Surrogate-model predictions for materials that may not exist (not calculations):

the Sc$_{5}$Si$_{3}$/InP(110) metal-semiconductor junction was studied in ML-r²SCAN, where its specific interface energy γ$_{i}$ equals -0.8 J m⁻².

Within ML-r²SCAN, the VPt$_{2}$/GaAs(001) metal-semiconductor junction is found to have a specific interface energy γ$_{i}$ of 0.9 J m⁻².